Estimates from a network trained on simulations for possibly hypothetical materials:

Calculations on Os(0001) on a CuAl2-type Ta2Si(101) substrate with ML-r2SCAN+rVV10 (remark: this method failed a lab check) yield a work of separation of 5.27 J/m².

Calculations on Mo(110) on TiSi2(010) (C49 structure) with ML-r2SCAN+rVV10 (remark: this method failed a lab check) yield a work of separation of 4.33 J/m².